Learned estimates of DFT results for materials that may not exist

Task: estimate the ML-DFT (r2SCAN) result for a-Y0.44Si0.34Al0.22OxNy (N/(N+O) = 0.12) (remark: a learned potential made the glass).
Answer: estimated band gap E_g including band-tail states 3.83 eV

Q: What does ML-hybrid DFT (HSE06) give for amorphous Si87Sn13 oxynitride with 7% N (remark: a learned potential made the glass)?
A: The estimated band gap E_g including band-tail states is 4.45 eV.

Task: estimate the ML-DFT (r2SCAN) result for amorphous Si78Y22 oxynitride with 40% N (remark: a learned potential made the glass).
Answer: estimated band gap E_g including band-tail states 3.53 eV

Task: estimate the ML-hybrid DFT (HSE06) result for amorphous Ta53Al37Si10 oxide (remark: a learned potential made the glass).
Answer: estimated band gap E_g including band-tail states 4.82 eV